# Learned estimates of DFT results for real and hypothetical materials

Pt (111)/zircon-structured ZrSiO4 (100) by ML-r²SCAN+rVV10 with HSE06 band edges => electron barrier 2.81 eV
TiN (001)/orthorhombic perovskite-structured LaScO3 (010) by ML-r²SCAN+rVV10 with HSE06 band edges => electron barrier 2.09 eV
Ir(111) on LaOBr(001) (matlockite structure) by ML-r²SCAN+rVV10 with HSE06 band edges => electron barrier 2.14 eV
TiN (001)/SnO2-terminated cubic perovskite-structured BaSnO3 (001) by ML-r²SCAN+rVV10 with HSE06 band edges => electron barrier -0.70 eV
Pt (111)/rhombohedral perovskite-structured LaAlO3 (10−10) by ML-r²SCAN+rVV10 with HSE06 band edges => electron barrier 2.81 eV
Cu (111)/berlinite-structured GaPO4 (01−12) by ML-r²SCAN+rVV10 with HSE06 band edges => electron barrier 2.51 eV
Au (111)/scheelite-structured CaWO4 (001) by ML-r²SCAN+rVV10 with HSE06 band edges => electron barrier 1.86 eV
Cr(110) on Sn-ended SrSnO3(010) (orthorhombic perovskite structure) by ML-r²SCAN+rVV10 with HSE06 band edges => electron barrier 0.17 eV
Cu (001)/trigonal boria-structured B2O3 (01−11) by ML-r²SCAN+rVV10 with HSE06 band edges => electron barrier 2.99 eV
Ni (111)/X1 oxyorthosilicate-structured La2SiO5 (−101) by ML-r²SCAN+rVV10 with HSE06 band edges => electron barrier 2.85 eV
Cu3Au (111)/lithiophosphate-structured Li3PO4 (010) by ML-r²SCAN+rVV10 with HSE06 band edges => electron barrier 4.56 eV
Ag(001) on MoO3(100) (molybdite structure) by ML-r²SCAN+rVV10 with HSE06 band edges => electron barrier 0.41 eV
Mo(110) on SrHfO3(001) (orthorhombic perovskite structure) by ML-r²SCAN+rVV10 with HSE06 band edges => electron barrier 1.44 eV
Bi (0001)/SiO2 (100) (rutile type) by ML-r²SCAN+rVV10 with HSE06 band edges => electron barrier 2.01 eV
La (001)/litharge-structured SnO (001) by ML-r²SCAN+rVV10 with HSE06 band edges => electron barrier -0.38 eV
Ta(110) on Si-ended La2SiO5(010) (X1 oxyorthosilicate structure) by ML-r²SCAN+rVV10 with HSE06 band edges => electron barrier 1.71 eV